ML-DFT-r2SCAN gives the Rh2Si/4H-SiC (000-1) contact an interface energy of 1.4 J/m².
ML-DFT-r2SCAN predicts that the NbRh/3C-SiC (100) contact has an interface energy of 1.3 J/m².
ML-DFT-r2SCAN predicts that NiGa on GaP(001) has an interface energy of 1.0 J/m².
ML-DFT-r2SCAN gives YH2 on Ga2AsSb(110) an interface energy of 0.0 J/m².
ML-DFT-r2SCAN predicts that the Nb3Sn/AlGaN2 (0001) contact has an interface energy of 0.6 J/m².
ML-DFT-r2SCAN gives the Hf3Si2/GaN (000-1) contact an interface energy of 0.0 J/m².
ML-DFT-r2SCAN gives NbPtSi on ZnTe(001) an interface energy of 1.4 J/m².
ML-DFT-r2SCAN predicts that the Pd3Sn/ZnSe (110) contact has an interface energy of 1.0 J/m².
ML-DFT-r2SCAN predicts that the ZrGe2/β-Ga2O3 (010) contact has an interface energy of -0.3 J/m².
ML-DFT-r2SCAN gives the ReB2/Ge (111) contact an interface energy of 2.5 J/m².
ML-DFT-r2SCAN predicts that the SrVO3/CdSe (10-10) contact has an interface energy of 0.1 J/m².
ML-DFT-r2SCAN predicts that the Au/AlAs (001) contact has an interface energy of 0.4 J/m².